Machine-learning estimates (not first-principles results)

Na8SrLa2Pb2O12 (R3) / ML-r2SCAN / shear-wave speed c$_{s}$: 2.65 km s⁻¹
SrEr2O4 (Pnma) / ML-r2SCAN / shear-wave speed c$_{s}$: 3.04 km s⁻¹
AgMg$_{2}$GaSe$_{4}$ (I$\bar{4}$2m) / ML-r²SCAN+rVV10 / shear-wave speed c$_{s}$: 1.94 km s⁻¹
TiFe$_{6}$CoNi$_{12}$ (P$\bar{6}$m2) / ML-r2SCAN / shear-wave speed c$_{s}$: 3.15 km s⁻¹
PrNiZn (P-62m) / ML-r2SCAN / shear-wave speed c$_{s}$: 1.94 km s⁻¹
La$_{10}$Zn$_{6}$O$_{21}$ (P$\bar{4}$m2) / ML-r²SCAN+U / shear-wave speed c$_{s}$: 2.77 km s⁻¹
Sc3Ti5Cr6Ag9S28 (Imma) / ML-r2SCAN / shear-wave speed c$_{s}$: 2.33 km s⁻¹
Bi4NiO7 (C2/m) / ML-r2SCAN / shear-wave speed c$_{s}$: 1.94 km s⁻¹
CrRh$_{4}$Ga$_{3}$ (R$\bar{3}$m) / ML-r2SCAN / shear-wave speed c$_{s}$: 2.85 km s⁻¹
Ca$_{3}$W$_{2}$SeO$_{9}$ (Aea2) / ML-r²SCAN+U / shear-wave speed c$_{s}$: 2.64 km s⁻¹
Mg4AgIr3 (R-3m) / ML-r2SCAN / shear-wave speed c$_{s}$: 2.40 km s⁻¹
Sr$_{6}$Nb$_{2}$O$_{11}$ (P1) / ML-r2SCAN / shear-wave speed c$_{s}$: 3.17 km s⁻¹
AgScW$_{2}$O$_{8}$ (C2/c) / ML-r2SCAN / shear-wave speed c$_{s}$: 2.54 km s⁻¹
Mn$_{2}$Pd$_{9}$Ga (P4/mmm) / ML-r2SCAN / shear-wave speed c$_{s}$: 2.16 km s⁻¹
Cs6Mg3AsP2Au3 (I222) / ML-r2SCAN / shear-wave speed c$_{s}$: 1.30 km s⁻¹
LiScS$_{2}$ (R$\bar{3}$) / ML-r2SCAN / shear-wave speed c$_{s}$: 3.83 km s⁻¹
La4ZrZn5 (P4/mmm) / ML-r2SCAN / shear-wave speed c$_{s}$: 2.02 km s⁻¹
Mg$_{2}$NiZn$_{3}$Ge$_{4}$ (C2/m) / ML-r2SCAN / shear-wave speed c$_{s}$: 1.92 km s⁻¹
MoRh$_{6}$GaAs$_{3}$ (P$\bar{6}$m2) / ML-r2SCAN / shear-wave speed c$_{s}$: 2.58 km s⁻¹
C15H13BrO3S (P21) / ML-r²SCAN+rVV10 / shear-wave speed c$_{s}$: 1.74 km s⁻¹
Sr$_{2}$InBiSe$_{5}$ (P2$_{1}$) / ML-r²SCAN+rVV10 / shear-wave speed c$_{s}$: 1.90 km s⁻¹
PaTiO4Cl (Pban) / ML-r²SCAN+U / shear-wave speed c$_{s}$: 2.69 km s⁻¹
SrGe$_{8}$Mo$_{4}$Pt$_{4}$ (I4/mmm) / ML-r2SCAN / shear-wave speed c$_{s}$: 2.74 km s⁻¹
Mg$_{3}$CuSi$_{6}$SbO$_{17}$ (Cm) / ML-r2SCAN / shear-wave speed c$_{s}$: 3.41 km s⁻¹